Surrogate-model predictions

Task: estimate the ML-predicted r²SCAN+rVV10 result for TiN (001)/ZnGa2O4 (001) (remark: this method failed a lab check: a work of adhesion's change between two substrates).
Answer: interfacial work of separation 2.11 J m⁻²

Q: What does ML-predicted r²SCAN+rVV10 give for a film of NiB (110) [Cmcm] on CoAl (100) [Pm-3m]?
A: The interfacial work of separation is 4.98 J m⁻².

Task: estimate the ML-predicted r²SCAN+rVV10 result for a film of Ni3C (10-14) [R-3c] on RuB2 (001) [Pmmn].
Answer: interfacial work of separation 4.71 J m⁻²

Q: What does ML-predicted r²SCAN+rVV10 give for a film of YH2 (111) [Fm-3m] on Ba4Ta2O9 (0001) [P63/m] (remark: this method failed a lab check: work of separation)?
A: The interfacial work of separation is 0.28 J m⁻².

Task: estimate the ML-predicted r²SCAN+rVV10 result for a film of Ag (110) [Fm-3m] on BaNbO3 (110) [Pm-3m].
Answer: interfacial work of separation 1.2 J m⁻²

Task: estimate the ML-predicted r²SCAN+rVV10 result for a film of MoO2 (001) [P42/mnm] on Mo3Te4 (10-11) [R-3].
Answer: interfacial work of separation 1.21 J m⁻²

Task: estimate the ML-predicted r²SCAN+rVV10 result for Au (001)/LaGaO3 (120) (remark: this method failed a lab check: a work of adhesion's change between two substrates).
Answer: interfacial work of separation 0.89 J m⁻²

Q: What does ML-predicted r²SCAN+rVV10 give for Pnma Sb2S3(101) on P-3m1 CaI2(0001)?
A: The interfacial work of separation is 0.16 J m⁻².